README: all listed values are machine-learned estimates of what the stated method would give and should not be cited as calculations or measurements. Some random noise has been added.

The ML-estimated HSE06 data give the neutral-state binding energy for Al2O3 (R-3c) containing an interstitial Pt atom and In on the Al sublattice as nearest neighbours as 1.6 eV.
In the case of a pair of adjacent defects in SiO2 (P3221) comprising Sb on the O sublattice and a single Se atom replacing O, the neutral binding energy (referenced to the two isolated neutral defects, positive if pairing is favoured) from ML-estimated HSE06 is -0.28 eV.
Entry for interstitial Zn with Sb at a site normally held by O as its nearest neighbour in Y2O3: ML-estimated HSE06 pair binding energy (neutral charge states, negative if unbound) = about 3.9 eV.
Property: pair binding energy (energy of the isolated neutral defects minus that of the neutral pair); system: Re on the Si sublattice and Ta at a site normally held by Si on neighbouring sites in HfSiO4 (I41/amd); ML-estimated HSE06 value: 4.4 eV.
Using ML-estimated HSE06, we find that the pair binding energy for the nearest-neighbour pair of a vacant Ti site and one Ge atom in place of a host Sr atom in SrTiO3 (remark: all defects neutral) is 6.3 eV.
Applied to the 1NN complex of the Ga vacancy with B at a site normally held by Ga in GaAs, ML-estimated HSE06 gives the neutral-state binding energy as about 0.3 eV.
We report the ML-estimated HSE06 neutral binding energy (referenced to the two isolated neutral defects, positive if pairing is favoured) for the Te_N substitutional defect directly beside a single Cl interstitial in GaN (P63mc) as about 2.1 eV.
With ML-estimated HSE06, the defect-pair binding energy for α-Al2O3 containing H on the O sublattice and interstitial Na as nearest neighbours (remark: all defects neutral) is about 3.2 eV.
Note on the 1NN complex of F at an interstitial site with one H atom in an interstitial position in GaAs (F-43m): binding energy (energy released when two neutral defects form a neutral pair) with ML-estimated HSE06 is 1.8 eV.
